According to ML-r2SCAN meta-GGA, amorphous Al70Si30 oxynitride with 12% N (remark: a learned potential made the glass) has a static dielectric constant of 7.6.
At the ML-r2SCAN meta-GGA level, Sn26.7B8O65.3 glass (remark: a learned potential made the glass) shows a static dielectric constant of 12.9.
According to ML-r2SCAN meta-GGA, Ti18Al15.4Sr9.4O34.9N22.3 glass (remark: a learned potential made the glass) has a static dielectric constant of 15.9.
According to ML-r2SCAN meta-GGA, amorphous Ca28P27Bi23Al22 oxide (remark: a learned potential made the glass) has a static dielectric constant of 11.7.
According to ML-r2SCAN meta-GGA, Hf24.7B4.3Ta4.3O66.7 glass (remark: a learned potential made the glass) has a static dielectric constant of 17.3.
At the ML-r2SCAN meta-GGA level, Si20.5Ta13.1O51.8N14.6 glass (remark: a learned potential made the glass) shows a static dielectric constant of 9.1.
According to ML-r2SCAN meta-GGA, B26.8Si11.5O58.6N3.1 glass (remark: a learned potential made the glass) has a static dielectric constant of 3.64.
According to ML-r2SCAN meta-GGA, ITZO glass (Sn:Zn:In = 62:27:11) (remark: a learned potential made the glass) has a static dielectric constant of 14.8.
According to ML-r2SCAN meta-GGA, titanium-germanium-silicon glass (56 at.% Ti, 8 at.% Ge and 36 at.% Si) (remark: a learned potential made the glass) has a static dielectric constant of 17.2.
According to ML-r2SCAN meta-GGA, B26.4Y13.6O60 glass (remark: a learned potential made the glass) has a static dielectric constant of 9.1.
According to ML-r2SCAN meta-GGA, Hf18.6Si12.4Sr3.4O65.5 glass (remark: a learned potential made the glass) has a static dielectric constant of 11.5.
According to ML-r2SCAN meta-GGA, Si23.38P8.12K0.97O67.53 glass (remark: a learned potential made the glass) has a static dielectric constant of 4.20.
According to ML-r2SCAN meta-GGA, indium-germanium-arsenic-sulfur glass (28 at.% In, 5 at.% Ge, 62 at.% As and 5 at.% S) (remark: a learned potential made the glass) has a static dielectric constant of 20.5.
At the ML-r2SCAN meta-GGA level, Zn19.2Si11Ti5.9Nb3.1O60.8 glass (remark: a learned potential made the glass) shows a static dielectric constant of 12.0.
According to ML-r2SCAN meta-GGA, amorphous Ga52In28Ge14Ta6 oxide (remark: a learned potential made the glass) has a static dielectric constant of 12.8.
At the ML-r2SCAN meta-GGA level, Te19.4Al11.6Ti4.2O64.7 glass (remark: a learned potential made the glass) shows a static dielectric constant of 14.9.
At the ML-r2SCAN meta-GGA level, amorphous Ge23As20Ag57 (remark: a learned potential made the glass) shows a static dielectric constant of 22.9.
According to ML-r2SCAN meta-GGA, Si13.3Ga12.9Mg8.7P3O62.1 glass (remark: a learned potential made the glass) has a static dielectric constant of 7.28.
At the ML-r2SCAN meta-GGA level, germanium-tellurium-sulfur glass (26 at.% Ge, 52 at.% Te and 22 at.% S) (remark: a learned potential made the glass) shows a static dielectric constant of 18.2.
At the ML-r2SCAN meta-GGA level, amorphous Al69Zn31 oxynitride with 22% N (remark: a learned potential made the glass) shows a static dielectric constant of 9.9.
According to ML-r2SCAN meta-GGA, Sn19.6Zr11.2In3O66.2 glass (remark: a learned potential made the glass) has a static dielectric constant of 16.8.
At the ML-r2SCAN meta-GGA level, Si21.3Hf9.8B2.7O66.2 glass (remark: a learned potential made the glass) shows a static dielectric constant of 6.30.
At the ML-r2SCAN meta-GGA level, In18.8B8W4.7Sn4.7O63.8 glass (remark: a learned potential made the glass) shows a static dielectric constant of 13.6.
According to ML-r2SCAN meta-GGA, amorphous Hf51Ge21Ti17Y11 oxynitride with 50% N (remark: a learned potential made the glass) has a static dielectric constant of 22.6.